MgB2S4 in P1, triclinic, temperature: 300 K
functional: ML-r²SCAN+rVV10
lattice thermal conductivity κ_pure of isotopically pure material: 7.5 W m-1 K-1

amorphous SiO2/HfO2 with a mixed-oxide dipole layer (75% Sn, 25% Gd)
functional: ML-r2SCAN
remark: a learned potential made the glass; this method failed a lab check; the HfO2 is largely crystalline
shift in threshold voltage: -0.120 V

Pd8SbAs2 in Pm, monoclinic
functional: ML-r2SCAN
estimated band gap: 0.00 eV

F-43m GaSb(110) on F-43m NbFeSb(110)
functional: ML-r²SCAN+rVV10 with HSE06 band edges
valence band offset Ev(GaSb) − Ev(NbFeSb): 0.16 eV